A fitted model's guesses

| formula | functional | remark | valence band offset Ev(first layer) − Ev(second layer) [eV] |
|---|---|---|---|
| junction between In₀.₃₁₂₅Al₀.₃₁₂₅Ga₀.₃₇₅Sb and In₀.₅Ga₀.₅As₀.₁₂₅P₀.₈₇₅, coherently strained to (110)-oriented Ge | ML-HSE06 + SOC | this method failed a lab check | 1.51 |
| junction between Al₀.₃₇₅In₀.₆₂₅P and Mg₀.₀₆₂₅Zn₀.₉₃₇₅Se, coherently strained to (001)-oriented In₀.₆₂₅Al₀.₃₇₅P | ML-HSE06 + SOC | this method failed a lab check | 0.27 |
| junction between Al₀.₁₈₇₅Ga₀.₈₁₂₅As₀.₁₂₅Sb₀.₈₇₅ and In₀.₃₁₂₅Ga₀.₆₈₇₅As₀.₃₁₂₅Sb₀.₆₈₇₅, coherently strained to (001)-oriented InAs | ML-HSE06 + SOC | this method failed a lab check | -0.02 |
| junction between In₀.₅Ga₀.₅As₀.₉₃₇₅P₀.₀₆₂₅ and AlSb, coherently strained to (001)-oriented InP | ML-HSE06 + SOC | this method failed a lab check | -0.44 |